Surrogate-model predictions for materials that may not exist (not simulated directly):

We ran ML-r2SCAN on the (10-10) surface of HoAgSn (P-62m) and found that its work function is 3.89 eV.
We ran ML-r2SCAN+rVV10 on the scandium calcium arsenide ScCaAs₂ (No. 187) (remark: without LO-TO splitting) and found that its top optical phonon is 272 cm-1.